CaTiPt2As2 (Fm-3m); ML-r2SCAN; avg. Im ε_inter for λ from 800 to 2500 nm 14.6
Pd3BiZn2Sc6 (No. 7); ML-r2SCAN; avg. Im ε_inter for λ from 800 to 2500 nm 35.3
NbMoNi6 (Pmm2); ML-r2SCAN; avg. Im ε_inter for λ from 800 to 2500 nm 42.1
Al3CoZr2 (No. 194); ML-r2SCAN; avg. Im ε_inter for λ from 800 to 2500 nm 36.6
Co2Mn2Ge (No. 123); ML-r2SCAN; avg. Im ε_inter for λ from 800 to 2500 nm 29.8
RhMo2Ti2 (No. 139); ML-r2SCAN; avg. Im ε_inter for λ from 800 to 2500 nm 52.3
CrGe2Zn (I4/mmm); ML-r2SCAN; avg. Im ε_inter for λ from 800 to 2500 nm 40.2
Ni5Ir6Mg (No. 65); ML-r2SCAN; avg. Im ε_inter for λ from 800 to 2500 nm 85.0
Al2CuY3 (No. 123); ML-r2SCAN; avg. Im ε_inter for λ from 800 to 2500 nm 24.7
MgSi12V7 (R-3); ML-r2SCAN; avg. Im ε_inter for λ from 800 to 2500 nm 22.5
Sc2Cu2Ga3Al (Cm); ML-r2SCAN; avg. Im ε_inter for λ from 800 to 2500 nm 32.6
AlZn3 (No. 194); ML-r2SCAN; avg. Im ε_inter for λ from 800 to 2500 nm 65.3